Machine-learned estimates follow: all values approximate what the named method would give, and none is a calculation or measurement. Some random noise has been added.

The short answer is that the surrogate r2SCAN relaxed separation work (lower of the values for leaving the impurity on the film or on the substrate) for antimony (0001) deposited over C at a coverage of 0.43 ML on palladium silicide (11-21) (Fe2P structure) (remark: not checked against measurements) is 0.7 J/m².
The work of adhesion (energy per area to part the interface into relaxed surfaces, leaving the impurity where the energy is lower) obtained with surrogate r2SCAN for iridium (111) on ruthenium dioxide (101) (rutile structure) with a sheet density of 1.0e15 Al atoms per cm² between them (remark: not checked against measurements) is 3.6 J/m².
Within the surrogate r²SCAN+rVV10 approximation, the relaxed work of separation (impurity left on the energetically preferred surface) for an interface holding O at 1/4 monolayer coverage between tungsten (110) and lanthanum oxyorthosilicate (-101) (X1 oxyorthosilicate structure) (remark: this method failed a lab check: a work of adhesion's change between two substrates) takes the value 1.3 J/m².
Going by surrogate r2SCAN, the work of separation (relaxed, with the impurity staying on whichever surface gives the lower energy) for an interface holding an amount of H equivalent to 1.25 ML between indium (101) and Sr-terminated SrVO$_3$ (001) (cubic perovskite structure) (remark: not checked against measurements) should be 0.05 J/m².
The surrogate r²SCAN+rVV10 relaxed work of separation (impurity left on the energetically preferred surface) for titanium nitride (001) deposited over 1.4e15 atoms/cm² of N on cobalt monosilicide (110) (FeSi structure) (remark: this method has passed no lab check, and failed one on pairs that react) is about 0.8 J/m².
With surrogate r2SCAN, the film-substrate work of separation (including relaxation, with the impurity remaining on the surface where it is more stable) for the potassium (110)/molybdenum monocarbide (10-11) (tungsten carbide structure) interface with H impurities at 5.8e14 cm⁻² (remark: not checked against measurements) is 1.0 J/m².
For the cadmium (0001)/TiO2-terminated barium titanate (001) (cubic perovskite structure) stack with 7.4e14 O atoms per square centimetre between the layers (remark: not checked against measurements), the surrogate r2SCAN relaxed separation energy per unit area is 0.6 J/m².
According to surrogate r²SCAN+rVV10, the relaxed work of separation for the indium (101)/hafnium oxide (-111) (baddeleyite structure) interface after the addition of Zr at a coverage of 1.08 ML (remark: this method failed a lab check: a work of adhesion's change between two substrates) equals 2.3 J/m².
The predicted film-substrate work of separation (including relaxation, with the impurity remaining on the surface where it is more stable) for magnesium fluoride (110) (rutile structure) covered first with C at a coverage of 1/3 ML and then with silver (001) (remark: this method failed a lab check: a work of adhesion's change between two substrates), using surrogate r²SCAN+rVV10, is 0.30 J/m².
The value we adopt for the surrogate r²SCAN+rVV10 work of separation (relaxed separated slabs minus the joined interface, per unit area, with the impurity on its preferred side) of the copper (111)/nickel germanide (011) (MnP structure) junction incorporating O at an areal density of 2.8 nm^-2 (remark: this method has passed no lab check, and failed one on pairs that react) is 2.25 J/m².
Next is tungsten (110) in contact with Ta-terminated tantalum nitride (10-12) (tungsten carbide structure) across an interface containing a sheet density of 7.0e14 H atoms per cm² (remark: not checked against measurements), where surrogate r2SCAN puts the relaxed work of adhesion at 3.6 J/m².
For the relaxed work of separation (impurity left on the energetically preferred surface) for the interface between lithium (110) and silicon nitride (0001) (α-silicon nitride structure) containing a sheet density of 1.3e15 N atoms per cm² (remark: this method failed its lab check), the surrogate r²SCAN+rVV10 value is about 0.84 J/m².
The surrogate r2SCAN number for the relaxed work of adhesion of silica (0001) (quartz structure) coated with molybdenum (110), with 1/4 ML of Ti at the boundary (remark: not checked against measurements) is 0.60 J/m².
Applied to a layer of palladium (111) on a substrate of Pt-terminated PtCoO$_2$ (0001) (delafossite structure) with 6.3 atoms/nm² of O sandwiched between them (remark: not checked against measurements), surrogate r2SCAN gives the interfacial work of separation (both surfaces relaxed, impurity retained by the one that binds it more strongly) as about 2.7 J/m².
Surrogate r2SCAN predicts the work of separation after relaxation for gold (111) on gallium oxide (11-20) (corundum structure) with O at an areal density of 11.7 nm^-2 between them (remark: not checked against measurements) to be 0.55 J/m².
